Surrogate-model predictions (not calculations)

[ML-r²SCAN] monoclinic Sb6PtP2Se3 (space group C2/m, No. 12): predicted E_g = 0.00 eV